Surrogate-model predictions

Calculations on Mg_{i} migration in 4H-CSi (2+ charge state) with ML-r²SCAN yield a migration barrier of 2.46 eV.